Estimates, from a fitted model

# ML-estimated C33 [GPa]; ML-estimated hardness [gigapascals]; ML-estimated Young's modulus [GPa]; ML-estimated bulk modulus [gigapascals]; ML-estimated enthalpy of formation [eV atom⁻¹]
LiB$_{6}$ (lithium boride): 300 27.8 312 160 -0.25
BeP2: 170 10.6 163 80 -0.44
ZrSe$_{1.25}$S$_{0.75}$: 41 2.00 60 37 -1.6
HgP (mercury phosphide): 67 2.14 58 44 -0.02
La$_{3}$ZnZr$_{6}$F$_{35}$ (lanthanum zinc zirconium fluoride): 90 3.90 70 51 -4.0
intermetallic Tm$_{0.3}$Ti$_{0.7}$: 140 2.00 92 78 -0.03
NO$_{4}$Yb: 120 3.26 84 76 -1.8
H$_{3}$NdSe$_{3}$: 49 1.60 36.8 27 -0.9
Mg0.96Mn0.04O2H2: 49 3.48 87 41 -1.9
CrCoO$_{2}$ (chromium cobalt oxide): 400 8.9 196 180 -1.8
SeS2: 60 0.57 18.9 11 0.00
Ti$_{0.3}$Hf$_{0.7}$B$_{1.97}$ (titanium hafnium boride): 460 22.8 555 250 -1.1
intermetallic KBi$_{3}$: 54 0.51 28.1 31 -0.27
Ge$_{2}$O: 77 4.31 64 43 -0.78
Rb$_{3}$Mn$_{2}$I$_{7}$ (rubidium manganese iodide): 26 0.447 15.4 13 -1.3
CeRu2P2 (cerium ruthenium phosphide): 160 7.1 209 120 -1.1